Machine-learning estimates, not calculations

We ran ML-estimated r2SCAN+rVV10 on hexagonal Zn(0001) deposited on hexagonal Sc5Ge3(0001) and found that its work of separation is 2.17 J/m².